Rough figures, taken from calculations and perturbed at random

An interstitial H atom complexed with a Hf-site vacancy in ferroelectric orthorhombic hafnium oxide was studied in approximate HSE06 (remark: v_Hf(-4) may not be converged; v_Hf can rearrange into a lower defect), where its binding energy for V<sub>Hf</sub><sup>4-</sup> + H<sub>i</sub><sup>+</sup> ⇌ (V<sub>Hf</sub>–H<sub>i</sub>)<sup>3-</sup> (positive means attraction) equals 2.13 eV.